Estimates from a network trained on simulations (not calculations):

Within ML-r²SCAN, Au3Pt on amorphous ZrO2 (remark: a learned potential made the glass) is found to have an unrelaxed interfacial separation energy per unit area of 0.69 J m-2.

crystalline Ir on a-HfSiO$_{4}$ was studied in ML-r²SCAN (remark: a learned potential made the glass), where its unrelaxed interfacial separation energy per unit area equals 0.74 J m-2.

Within ML-r²SCAN, crystalline ZrN on a-Al$_{2}$O$_{3}$ (remark: a learned potential made the glass) is found to have an unrelaxed interfacial separation energy per unit area of 1.80 J m-2.

PbIn on a-ZrO$_{2}$ was studied in ML-r²SCAN (remark: a learned potential made the glass), where its unrelaxed interfacial separation energy per unit area equals 0.31 J m-2.

crystalline Ag$_{3}$Ti on a-SiO$_{2}$ was studied in ML-r²SCAN (remark: a learned potential made the glass), where its unrelaxed interfacial separation energy per unit area equals 1.08 J m-2.

Zr$_{3}$W on a-SiO$_{2}$ was studied in ML-r²SCAN (remark: a learned potential made the glass), where its unrelaxed interfacial separation energy per unit area equals 3.02 J m-2.

Within ML-r²SCAN, AgZr on amorphous SiO2 (remark: a learned potential made the glass) is found to have an unrelaxed interfacial separation energy per unit area of 0.76 J m-2.

crystalline Ta$_{3}$NbC$_{4}$ on a-HfO$_{2}$, interfacial oxygen 7 nm⁻² was studied in ML-r²SCAN (remark: a learned potential made the glass), where its unrelaxed interfacial separation energy per unit area equals 2.61 J m-2.

crystalline Tc$_{3}$Cr on a-ZrO$_{2}$, interfacial oxygen 2 nm⁻² was studied in ML-r²SCAN (remark: a learned potential made the glass), where its unrelaxed interfacial separation energy per unit area equals 2.56 J m-2.

Ga$_{3}$Re on a-ZrO$_{2}$ was studied in ML-r²SCAN (remark: a learned potential made the glass), where its unrelaxed interfacial separation energy per unit area equals 0.91 J m-2.

largely disordered Al3Ni on amorphous ZrO2 with 2 O/nm² between them was studied in ML-r²SCAN (remark: a learned potential made the glass), where its unrelaxed interfacial separation energy per unit area equals 2.87 J m-2.

crystalline Zr$_{3}$Hf on a-ZrO$_{2}$, interfacial oxygen 4.5 nm⁻² was studied in ML-r²SCAN (remark: a learned potential made the glass), where its unrelaxed interfacial separation energy per unit area equals 3.73 J m-2.

Within ML-r²SCAN, crystalline Ir3Cu on amorphous ZrO2 with 7 O/nm² between them (remark: a learned potential made the glass) is found to have an unrelaxed interfacial separation energy per unit area of 1.78 J m-2.

Within ML-r²SCAN, largely disordered HfRu on a-Al$_{2}$O$_{3}$, interfacial oxygen 4.5 nm⁻² (remark: a learned potential made the glass) is found to have an unrelaxed interfacial separation energy per unit area of 3.53 J m-2.

AgAu on a-SiO$_{2}$ was studied in ML-r²SCAN (remark: a learned potential made the glass), where its unrelaxed interfacial separation energy per unit area equals 0.19 J m-2.

Within ML-r²SCAN, crystalline NiW on a-Al$_{2}$O$_{3}$ (remark: a learned potential made the glass) is found to have an unrelaxed interfacial separation energy per unit area of 2.51 J m-2.

crystalline W3Mo on amorphous ZrO2 was studied in ML-r²SCAN (remark: a learned potential made the glass), where its unrelaxed interfacial separation energy per unit area equals 2.93 J m-2.

Within ML-r²SCAN, CaNb on a-ZrO$_{2}$ (remark: a learned potential made the glass) is found to have an unrelaxed interfacial separation energy per unit area of 3.26 J m-2.

Lu3Ca on amorphous ZrO2 was studied in ML-r²SCAN (remark: a learned potential made the glass), where its unrelaxed interfacial separation energy per unit area equals 4.47 J m-2.

Ag$_{3}$Si on a-Al$_{2}$O$_{3}$ was studied in ML-r²SCAN (remark: a learned potential made the glass), where its unrelaxed interfacial separation energy per unit area equals 0.73 J m-2.

Within ML-r²SCAN, Ta$_{3}$Ca on a-HfO$_{2}$ (remark: a learned potential made the glass) is found to have an unrelaxed interfacial separation energy per unit area of 2.67 J m-2.

Within ML-r²SCAN, Au$_{3}$Ti on a-Al$_{2}$O$_{3}$, interfacial oxygen 2 nm⁻² (remark: a learned potential made the glass) is found to have an unrelaxed interfacial separation energy per unit area of 2.15 J m-2.

Within ML-r²SCAN, AlSb on a-ZrO$_{2}$ (remark: a learned potential made the glass) is found to have an unrelaxed interfacial separation energy per unit area of 1.94 J m-2.

largely disordered CaCd on a-SiO$_{2}$ was studied in ML-r²SCAN (remark: a learned potential made the glass), where its unrelaxed interfacial separation energy per unit area equals 2.66 J m-2.

Within ML-r²SCAN, crystalline NbW on a-ZrO$_{2}$ (remark: a learned potential made the glass) is found to have an unrelaxed interfacial separation energy per unit area of 3.30 J m-2.

Within ML-r²SCAN, crystalline HfTiN2 on amorphous Al2O3 with 4.5 O/nm² between them (remark: a learned potential made the glass) is found to have an unrelaxed interfacial separation energy per unit area of 4.41 J m-2.

largely disordered Hf$_{3}$Ni on a-HfO$_{2}$, interfacial oxygen 7 nm⁻² was studied in ML-r²SCAN (remark: a learned potential made the glass), where its unrelaxed interfacial separation energy per unit area equals 3.65 J m-2.

Be$_{3}$Sn on a-HfO$_{2}$, interfacial oxygen 4.5 nm⁻² was studied in ML-r²SCAN (remark: a learned potential made the glass), where its unrelaxed interfacial separation energy per unit area equals 3.65 J m-2.

Within ML-r²SCAN, Pb$_{3}$Tl on a-HfSiO$_{4}$ (remark: a learned potential made the glass) is found to have an unrelaxed interfacial separation energy per unit area of 0.19 J m-2.

Within ML-r²SCAN, AgPt on a-ZrO$_{2}$ (remark: a learned potential made the glass) is found to have an unrelaxed interfacial separation energy per unit area of 0.87 J m-2.

ZnW on a-ZrO$_{2}$ was studied in ML-r²SCAN (remark: a learned potential made the glass), where its unrelaxed interfacial separation energy per unit area equals 1.25 J m-2.

CoLu on a-HfSiO$_{4}$ was studied in ML-r²SCAN (remark: a learned potential made the glass), where its unrelaxed interfacial separation energy per unit area equals 2.23 J m-2.